Learned estimates of DFT results for possibly hypothetical materials:

Au2O(SeO3)2 (space group Pba2), N on O's site
functional: ML-r2SCAN+rVV10 with HSE06 band edges
remark: further charges may be stable
transition level above valence band (0/-1): 2.11 eV

melt-quenched amorphous 31.2La2O3·25Nb2O5·43.8WO3
functional: ML-r2SCAN with HSE06's shift
remark: a learned potential made the glass; this method failed a lab check
estimated Tauc gap: 4.42 eV

Mo(110) bonded to graphite-type C(0001)
functional: ML-r2SCAN+rVV10
remark: this method failed a lab check
work of separation: 1.10 J/m²

CaSrPdAl (space group No. 160)
functional: ML-r2SCAN+rVV10
bulk modulus: 25.0 GPa

InxGa1−xAs (x = 0.625)/InAs1−xPx (x = 0.4375) heterojunction on a (001) InAs substrate
functional: ML-HSE06 with spin–orbit coupling
remark: this method failed a lab check
hole barrier from the first layer into the second: 0.23 eV

Si0.28125Ge0.71875/Zn0.8125Cd0.125Mg0.0625Se on Si(001)
functional: ML-HSE06 with spin–orbit coupling
remark: this method failed a lab check
hole barrier from the first layer into the second: 1.24 eV

Mg3Bi2TeSe5 (space group No. 123), at T = 300 K
functional: ML-r2SCAN
isotopically pure lattice thermal conductivity: 1.75 W/(m K)

GeFePt3 (space group No. 15)
functional: ML-r2SCAN
plasma frequency: 3.92 eV

Si1−xGex (x = 0.21875)/Si1−xGex (x = 0.5) heterojunction on a (110) Si substrate
functional: ML-HSE06 with spin–orbit coupling
remark: this method failed a lab check
hole barrier from the first layer into the second: -0.30 eV

InxGa1−xAs (x = 0.4375)/InP heterojunction on a (001) GaAs substrate
functional: ML-HSE06 with spin–orbit coupling
remark: this method failed a lab check
hole barrier from the first layer into the second: 0.45 eV

Sr2In2O5 (space group No. 62)
functional: ML-r2SCAN+U
estimated band gap: 1.62 eV

ordered AgGa0.5Al0.5S2 (space group No. 82), S_Al, at the allowed chemical potentials that minimize its formation energy
functional: ML-r2SCAN with HSE06 band edges
remark: further charges may be stable
formation energy with Fermi level in mid gap: 2.21 eV

Zn4TiGe2SiN8 (space group No. 4)
functional: ML-TASK
estimated band gap: 3.50 eV

C3H10S2TeZn (space group No. 1)
functional: ML-r2SCAN+rVV10
mean electron mass: 1.32 m_e

TiTa2VC2 (space group No. 156), (11-20) facet
functional: ML-r2SCAN
work function: 3.91 eV

Ag2BeO2 (space group No. 164)
functional: ML-r2SCAN
energy of formation: -1.18 eV/atom

BeSiSb2 (space group I-42d), interstitial Si, in the growth that favours it most
functional: ML-r2SCAN with HSE06 band edges
remark: further charges may be stable
formation energy with Fermi level in mid gap: 3.52 eV

KGa(SeO4)2 (space group No. 2)
functional: ML-r2SCAN
shear modulus: 27.1 GPa

CuTiS3 (space group No. 62)
functional: ML-PBEsol
shear modulus: 23.3 GPa

amorphous SiO2/HfO2 with an oxide layer of 75% Ti and 25% Al
functional: ML-r2SCAN
remark: a learned potential made the glass; this method failed a lab check; the HfO2 is largely crystalline
threshold shift: 0.006 V

VB on CdSe(10-10)
functional: ML-r2SCAN
interface energy: 2.03 J/m²

ordered CuIn0.5Al0.5Te2 (space group No. 82), Sn_In
functional: ML-HSE06
remark: further charges may be stable
transition level above valence band (+1/0): 0.80 eV

melt-quenched amorphous 57.8HfO2·14.5Nb2O5·21.7SnO2·6Al2O3
functional: ML-r2SCAN with HSE06's shift
remark: a learned potential made the glass; this method failed a lab check
estimated Tauc gap: 4.25 eV

Ca6Ru8Ir8Si7 (space group No. 225), (110) facet
functional: ML-r2SCAN
surface energy: 1.70 J/m2